| Formula | Symmetry | Method | Remark | Result |
|---|---|---|---|---|
| RaAgBiSe3 | #11 | ML-r²SCAN+rVV10 and r²SCAN | - | stabilisation energy of the hole polaron 62 meV |
| Ba2IrZn | #160 | ML-r²SCAN+rVV10 | - | C44 1 GPa |
| La4Zn4Pd2Pt9Au6 | #189 | ML-DFT (r2SCAN) | - | Im ε_inter at ħω = 0.5 eV 72 |
| Y2Np2CrS7 | #160 | ML-DFT (r2SCAN) | - | A^U 0.26 |
| Sc3CoO6 | R-3 | ML-r²SCAN+U and HSE06 | - | intensity of the strongest IR band 2439 km/mol |
| BaYSc4 | #216 | ML-DFT (r2SCAN) | - | dip position in the reflection spectrum 584 nm |
| VCoOs | #194 | ML-DFT (r2SCAN) | - | Young's modulus 389 GPa |
| Rb2LiSc3Se6 | #12 | ML-DFT (r2SCAN) | - | me* (DOS) 1.6 m₀ |
| YLuFe | #156 | ML-DFT (r2SCAN) | - | plasma frequency along the direction where it is highest 2.1 eV |
| BaPd2NbGa | I-4m2 | ML-DFT (r2SCAN) | - | transverse speed of sound 1.7 km s⁻¹ |
| Ba(AsF6)2 | P-1 | ML-DFT (r2SCAN) | - | non-SOC r2SCAN band gap 6.5 eV |
| RbSnCl3 | #14 | ML-r²SCAN+rVV10 | - | vib. free energy (100 K) 12 meV atom⁻¹ |
| Fm-3m Al(111)/I-42m Cu2CdGeTe4(001) interface | - | ML-r²SCAN+rVV10 with HSE06 band edges | this method failed a lab check | Schottky barrier Φp 0.4 eV |
| Y6Zn5Sn4IrRu | Cmcm | ML-DFT (r2SCAN) | - | Im ε_inter at ħω = 1 eV 29 |
| Ag12Te4Se2S9 | C2/m | ML-r²SCAN+rVV10 | - | absorption cross section per unit volume of a small sphere in water from 400 to 700 nm 15 μm²/μm³ |
| Ti2V2C3 | #166 | ML-DFT (r2SCAN) | - | plasma frequency along the direction where it is highest 3.5 eV |